Surrogate-model predictions

compound	case	functional	reaction energy gain for Cl_i(+1) + F_i(-1) → Cl_i–F_i(0) [eV]
zinc-blende GaAs	F interstitial paired with the Cl_i defect at nearest-neighbour distance	surrogate HSE06	0.87